Calculated results with some random noise added

Q: What does approximate r2SCAN give for Al migration by the interstitial mechanism in Si2N2O (Cmc21) (orthorhombic, charge +1)?
A: The kinetic barrier to long-range diffusion (along [0 0 1]) is 1 eV.

Task: estimate the approximate HSE06 result for Cu on the Ga sublattice next to substitutional In on the Ga site in zinc-blende GaAs.
Answer: E_B (neutral) 0.56 eV

Q: What does approximate HSE06 give for a nearest-neighbor pair of a vacant selenium site and a phosphorus atom occupying a selenium site in bulk 2H-WSe2?
A: The transition level above valence band (0/-1) is 0.59 eV.

Task: estimate the approximate HSE06 result for the nearest-neighbour configuration of the C vacancy and a single H interstitial in diamond.
Answer: energy lowering upon pairing, v_C(0) + H_i(0) → v_C–H_i(0) 6.4 eV

Task: estimate the approximate HSE06 result for the Mg_Hf-Ta_Hf complex in HfZrO4 (Pc) (an ordered alloy).
Answer: charge-conserving binding energy for Mg_Hf(-1) + Ta_Hf(+1) → Mg_Hf–Ta_Hf(0) -0.26 eV

Task: estimate the approximate r2SCAN result for Ta_int in charge state 0 in zinc-blende AlAs (unpaired electrons: 1) (remark: The search reached its limit of time before it had tried every likely hop, so a lower path is likelier than usual; If the spin changes on the way, to 3 unpaired electrons, the barrier in r2SCAN could be as low as 2.01 eV).
Answer: rate-limiting migration barrier (in all three dimensions) 2.16 eV

Task: estimate the approximate r2SCAN result for Au(i) in charge state -1 in garnet Y3Al5O12 (remark: r2SCAN's barrier changed by +0.37 eV from the smaller supercell to the larger, so it may not be converged in the cell's size; In r2SCAN a form with the displaced host atom further from the guest, or the host further rearranged, lies up to 0.9 eV below the lowest compact form).
Answer: energy barrier for diffusion (excluding formation) (in all three dimensions) 0.8 eV

Q: What does approximate HSE06 give for a complex of Hf in place of one Zr atom and an O atom at an interstitial site in monoclinic ZrO2?
A: The +2/0 level, VBM-referenced is 1.22 eV.

Task: estimate the approximate r2SCAN result for the H interstitial carrying total charge +1 in anatase TiO2.
Answer: long-range migration barrier (within the (0 0 1) plane) 0.22 eV

Task: estimate the approximate HSE06 result for a complex of O on the C site and Ti in place of one Si atom in 4H-SiC.
Answer: transition level above valence band (0/-1) 2.79 eV

Q: What does approximate r2SCAN give for the +2 state of Mg(i) in Ga2O3 (C2/m) (β-phase)?
A: The migration energy (along [0 1 0]) is 0.29 eV.

Task: estimate the approximate HSE06 result for In(Zn) diffusing via V(Zn), q = -1 in zinc-blende ZnTe.
Answer: migration barrier (in all three dimensions) 1.04 eV

Q: What does approximate HSE06 give for hafnium replacing an yttrium atom next to silicon substituting for yttrium in cubic Y2O3 (Ia-3)?
A: The transition level above valence band (+3/+2) is 0.36 eV.

Q: What does approximate HSE06 give for a complex of the Ca-on-Hf substitution and the H interstitial at nearest-neighbour separation in monoclinic HfO2 (remark: the host may rearrange around Ca_Hf–H_i(+1))?
A: The (+1/-1) level measured from the valence band maximum is 0.3 eV.

Q: What does approximate HSE06 give for P on In's site next to S on P's site in zinc-blende InP (F-43m)?
A: The binding energy when E_F lies at mid-gap is 0.4 eV.

Task: estimate the approximate r2SCAN result for Na in interstitial configuration in the +1 charge state in SiO2 (P3221) (α-quartz).
Answer: migration energy (along [0 0 1]) 0.3 eV

Task: estimate the approximate r2SCAN result for Zr_Al with a neighbouring V_Al, q = -2 in Al2O3 (C2/m) (θ-phase).
Answer: rate-limiting migration barrier (along [0 1 0]) 2.7 eV

Task: estimate the approximate HSE06 result for an O vacancy beside a Si atom occupying a Ge site in argutite (GeO2).
Answer: binding energy evaluated at the valence band's top 0.48 eV

Task: estimate the approximate HSE06 result for C on the N sublattice and substitutional Be on the B site side by side in bulk hexagonal BN.
Answer: Fermi-level-dependent binding energy at mid-gap -0.87 eV

Task: estimate the approximate r2SCAN result for the +5 state of Ta in interstitial configuration in BeO (wurtzite) (remark: r2SCAN's barrier changed by +0.32 eV from the smaller supercell to the larger, so it may not be converged in the cell's size; In r2SCAN another form that isn't compact lies up to 0.2 eV below the one that the barrier counts from).
Answer: kinetic barrier to long-range diffusion (within the (0 0 1) plane) 2.19 eV

Q: What does approximate HSE06 give for the As_Si-V_Si pair in zinc-blende SiGe (an ordered alloy) (remark: As_Si–v_Si(0) can rearrange into a lower defect)?
A: The binding energy (attraction positive) for As_Si(+1) + v_Si(-1) → As_Si–v_Si(0) is 0.63 eV.

Q: What does approximate HSE06 give for Al replacing a Si atom paired with Y at a Hf site in HfSiO4 (I41/amd) (remark: the host may rearrange around Al_Si–Y_Hf(+1))?
A: The complex binding energy with E_F at the valence band's top is 0.74 eV.

Q: What does approximate HSE06 give for Fe on Ga's site next to interstitial Ga in wurtzite GaN (P63mc) (remark: Fe_Ga–Ga_i(+2) has rearranged away from the named sites; Fe_Ga–Ga_i(+1) has rearranged away from the named sites)?
A: The position of the +2/+1 level above the VBM is 1.59 eV.

Q: What does approximate HSE06 give for N in place of one O atom beside substitutional Ca on the La sublattice in rhombohedral LaAlO3 (remark: Ca_La–N_O(+6) may not be converged)?
A: The binding energy (positive if they attract) (Ca_La(+1) + N_O(+4) + h⁺ → Ca_La–N_O(+6)) is 2.83 eV.

Q: What does approximate r2SCAN give for vanadium diffusing interstitially in zinc-blende GaSb (q=+2, unpaired electrons: 3)?
A: The E_mig for 3D diffusion is 1.34 eV.

Task: estimate the approximate HSE06 result for the Hf_In-V_O complex in InGaZnO4 (P2/m) (an ordered alloy).
Answer: equilibrium binding energy at mid-gap -0.52 eV

Q: What does approximate HSE06 give for Mg in place of one Al atom beside Ca substituting for Al in wurtzite AlN (P63mc)?
A: The binding energy (positive if they attract) (Ca_Al(0) + Mg_Al(-1) → Ca_Al–Mg_Al(-1)) is 0.28 eV.

Task: estimate the approximate HSE06 result for F in place of one O atom paired with a F atom occupying an O site in wurtzite ZnO (P63mc).
Answer: binding energy (positive if they attract) (Fermi level at the valence band's top) -0.12 eV

Q: What does approximate HSE06 give for the F_O-V_Sc complex in cubic Sc2O3 (remark: the host may rearrange around F_O–v_Sc(+2); the host may rearrange around F_O–v_Sc(+1))?
A: The +2/+1 level relative to the VBM is 0.73 eV.

Task: estimate the approximate r2SCAN result for Pd_Zr with a neighbouring V_Zr in ZrN (rock-salt).
Answer: energy barrier for diffusion (excluding formation) (in all three dimensions) 3.34 eV

Task: estimate the approximate HSE06 result for Hf_int [0] in bulk 2H-MoS2 (remark: In r2SCAN a form with the displaced host atom further from the guest, or the host further rearranged, lies up to 0.3 eV below the lowest compact form; If the spin changes on the way, to 2 unpaired electrons, the barrier in r2SCAN could be as low as 1.14 eV).
Answer: migration barrier (within the (0 0 1) plane) 1.53 eV

Task: estimate the approximate HSE06 result for the Sb-on-Ge substitution directly beside substitutional Ga on the Ge site in diamond-cubic Ge (Fd-3m).
Answer: equilibrium binding energy at the valence band's top 0.25 eV